Output of a DFT surrogate for possibly hypothetical materials.

* a-Hf0.9In0.1O1.95/SiGe insulator-semiconductor interface: ML-r2SCAN with hybrid band edges (remark: a learned potential made the glass; this method failed a lab check) conduction band discontinuity (Hf0.9In0.1O1.95 relative to SiGe) 1.66 eV